Crystal & Space group & System & Theory & Result \\
\hline
NbBiO4 & Pna21 & - & ML-r²SCAN & high-frequency polarizability α∞ 12.2 Å³ per formula unit \\
Pb(NH3)2F2 & C2/m & - & ML-r2SCAN+rVV10 & cohesive energy per atom with spin-orbit coupling (SOC) 3.39 eV/atom \\
C18H26Cl2N2 & P-1 & - & ML-r2SCAN+rVV10 & transverse sound velocity 1.93 km/s \\
Ba2LiSbO6 & Fm-3m & - & ML-r²SCAN & ε″ (interband, 5 eV) 0.87 \\
Rb2CuHBr6 & I4/mmm & - & ML-r2SCAN+rVV10 & estimated minimum direct energy gap 0.56 eV \\
Fe10Co3Pt3 & Cmmm & - & ML-r²SCAN & elastic modulus c11 284 GPa \\
NbIBrClO & C2 & - & ML-r2SCAN+rVV10 shifted to the HSE06 gap & birefringence at 589 nm 0.55 \\
LuCuZnSe3 & R3m & - & ML-r²SCAN & estimated band-gap deformation potential dE_g/d ln V 0.73 eV \\
Sr2Fe13Co3Cu3 & R-3m & - & ML-r²SCAN & reflectance at a wavelength of 550 nm 54.8 % \\
Fd-3m Ge(111) on P43212 Y2Ge2O7(001) & - & - & ML-r2SCAN+rVV10 with HSE06 band edges & conduction band discontinuity ΔEc (positive if higher in Ge) -0.91 eV \\
BaGaCuS3 & Pnma & at 300 K & ML-r2SCAN+rVV10 & median mean free path (MFP) of heat-conducting phonons 27.2 nm \\
ruthenium diselenide & P63/mmc & - & ML-r2SCAN+rVV10 & electron effective mass along c 0.48 mₑ \\